Estimated by a model fitted to DFT

According to estimated r2SCAN+rVV10, RuAl(110) deposited on rutile-structured GeO$_2$(100) (remark: this method failed a lab check: a work of adhesion's change between two substrates) has an ideal work of separation of 1.9 J/m^2.
At the estimated r2SCAN+rVV10 level, P-3m1 Ni2In3(0001) on Pm-3m YB6(111) shows an ideal work of separation of 1.3 J/m^2.
According to estimated r2SCAN+rVV10, Fm-3m Cu(100) on F-43m CuBr(111)A (remark: this method failed a lab check: work of separation) has an ideal work of separation of 1.2 J/m^2.
According to estimated r2SCAN+rVV10, Tb(10$\bar{1}$1) on top of hexagonal La(0001) has an ideal work of separation of 1.9 J/m^2.
According to estimated r2SCAN+rVV10, Nb$_3$Au(110) on top of ZrPtGe(100) has an ideal work of separation of 4.3 J/m^2.
According to estimated r2SCAN+rVV10, SrTl(110) on top of Ta$_2$C(0001) has an ideal work of separation of 2.4 J/m^2.
According to estimated r2SCAN+rVV10, ZrGe$_2$(010) on top of TbAs(100) has an ideal work of separation of 1.7 J/m^2.
At the estimated r2SCAN+rVV10 level, HfSi(001) on top of Pt(111) shows an ideal work of separation of 4.9 J/m^2.
At the estimated r2SCAN+rVV10 level, HoRh(100) on top of ScN(100) (remark: this method failed a lab check: work of separation) shows an ideal work of separation of 2.2 J/m^2.
According to estimated r2SCAN+rVV10, Cu(110) on top of Mo$_2$N(101) has an ideal work of separation of 4.1 J/m^2.
At the estimated r2SCAN+rVV10 level, Nd(0001) on top of Ni$_2$Ge(100) shows an ideal work of separation of 3.1 J/m^2.
According to estimated r2SCAN+rVV10, PtAl(111) on top of PdGa(111) has an ideal work of separation of 3.7 J/m^2.
At the estimated r2SCAN+rVV10 level, 1T'-MoTe$_2$(001) on top of PaN(111) shows an ideal work of separation of 2.2 J/m^2.
According to estimated r2SCAN+rVV10, Pb(001) deposited on Ni$_2$Si(100) (remark: this method has passed no lab check, and failed one on pairs that react) has an ideal work of separation of 1.9 J/m^2.
At the estimated r2SCAN+rVV10 level, Sc$_5$Si$_3$(0001) on top of NaYS$_2$(0001) (remark: this method failed a lab check: work of separation) shows an ideal work of separation of 1.2 J/m^2.
According to estimated r2SCAN+rVV10, LaH$_2$(110) on top of Ti$_5$Se$_4$(110) has an ideal work of separation of 1 J/m^2.
At the estimated r2SCAN+rVV10 level, SnS$_2$(0001) on top of BaSb$_2$O$_6$(11$\bar{2}$0) shows an ideal work of separation of 0.2 J/m^2.
At the estimated r2SCAN+rVV10 level, Im-3m Fe(111) on R-3m PtTe(0001) shows an ideal work of separation of 2.6 J/m^2.
According to estimated r2SCAN+rVV10, P21/m Pt6Si5(001) on Pm-3m FeRh(111) has an ideal work of separation of 3.8 J/m^2.
At the estimated r2SCAN+rVV10 level, LaH$_2$(111) on top of Nb$_2$Se$_3$(10$\bar{1}$) shows an ideal work of separation of 1.5 J/m^2.
According to estimated r2SCAN+rVV10, Pm-3n Nb3Au(111) on Fm-3m Al(111) has an ideal work of separation of 3.4 J/m^2.
At the estimated r2SCAN+rVV10 level, Pm-3m CuAu3(110) on P63/mmc InGaO3(11-20) (remark: this method failed a lab check: work of separation) shows an ideal work of separation of 1.4 J/m^2.
At the estimated r2SCAN+rVV10 level, FeCo(110) on top of LaTaO$_4$(001) (remark: this method failed a lab check: work of separation) shows an ideal work of separation of 1 J/m^2.
According to estimated r2SCAN+rVV10, PtCoO$_2$(01$\bar{1}$2) on top of LaPb$_3$(110) has an ideal work of separation of 2 J/m^2.